A fitted model's guesses for possibly hypothetical materials:

Formula  Space group  Method  Electrical resistivity times electron mean free path (ρ·λ) for transport along the best axis [×10⁻¹⁶ Ω m²]
Na₄SrTmSn₈  C2  ML-DFT-r2SCAN  40.3
Ca₃Au₇Ga₄  Immm  ML-DFT-r2SCAN  13.6
Nb₂Au  Fmmm  ML-DFT-r2SCAN  7.5
Ra₃Al₄CoGe₄  P4/mmm  ML-DFT-r2SCAN  26.8
Hf₅Nb₅In₂Ge₈  P6₃/mmc  ML-DFT-r2SCAN  26.1
RhPd₂Pt  P6₃/mmc  ML-DFT-r2SCAN  5.65
La₈PtIn₂  C2/m  ML-DFT-r2SCAN  25.0
V₁₉Cr₄Mo₉W  P1  ML-DFT-r2SCAN  8.2
Ca₂Pd₄ZnGe₃  P4̄m2  ML-DFT-r2SCAN  10.7
CaMg₅Zn₂  Immm  ML-DFT-r2SCAN  11.7
Sc₃GaAg₂  P4/mmm  ML-DFT-r2SCAN  13.3
PdAuGe  P6̄2m  ML-DFT-r2SCAN  13.2
Sc14CaGe  P4/mmm  ML-DFT-r2SCAN  28.4
CuLa2HfCo  P4/mmm  ML-DFT-r2SCAN  10.9
YAlNi5Pd8  R-3m  ML-DFT-r2SCAN  15.2
La₂Zn₃Al₅  Pmm2  ML-DFT-r2SCAN  22.7
BiSn₄TeS₂  I4/m  ML-r2SCAN+rVV10  20.7
Cr2MnC  Pnma  ML-DFT-r2SCAN  16.6
Y8Si5P  I-4  ML-DFT-r2SCAN  34.1
ordered Zn₀.₅Mg₀.₅  P6₃/mmc  ML-DFT-r2SCAN  11.2
Ag₂Pt₃Zn₆  Cmmm  ML-DFT-r2SCAN  10.3
Sr₁₀ScBeZn₁₂  Amm2  ML-DFT-r2SCAN  16.8
ordered Al₀.₆Ga₀.₄Fe₂Ge  P4/mmm  ML-DFT-r2SCAN  17.3
Hf₆Th₂Ni₇Au₂  P3  ML-DFT-r2SCAN  17.2